ML-r2SCAN meta-GGA predicts that Mn₆Fe₇ [R-3m] has an intrinsic resistivity at 300 K of 79 uOhm cm. ML-r2SCAN meta-GGA predicts that GaTiN [P3m1] has an intrinsic resistivity at 300 K of 34.1 uOhm cm. ML-r2SCAN meta-GGA gives Re₃As [P-6m2] an intrinsic resistivity at 300 K of 27.6 uOhm cm. ML-r2SCAN meta-GGA gives Zr₄C₃N [Pm-3m] an intrinsic resistivity at 300 K of 16.4 uOhm cm. ML-PBEsol + spin-orbit coupling gives Tb₆FeTe₂ [P-62m] an intrinsic resistivity at 300 K of 163 uOhm cm. ML-r2SCAN meta-GGA predicts that Sc3GaS [Pnma] has an intrinsic resistivity at 300 K of 105 uOhm cm. ML-r2SCAN meta-GGA gives Y₇Th₄Sc₂₁N₃₂ [Pmn2₁] an intrinsic resistivity at 300 K of 34.8 uOhm cm. ML-r2SCAN meta-GGA predicts that ScGaGeTe [P-3m1] has an intrinsic resistivity at 300 K of 107 uOhm cm. ML-r2SCAN meta-GGA predicts that Ca₂SiSn₃P₄ [Fmmm] has an intrinsic resistivity at 300 K of 46.2 uOhm cm. ML-r2SCAN meta-GGA predicts that TbSr₃ [P6₃/mmc] has an intrinsic resistivity at 300 K of 58 uOhm cm. ML-r2SCAN meta-GGA gives Ca₈As₅P [I-4] an intrinsic resistivity at 300 K of 96 uOhm cm. ML-r2SCAN meta-GGA gives Sr₃La₄O₃ [I4/mmm] an intrinsic resistivity at 300 K of 60 uOhm cm.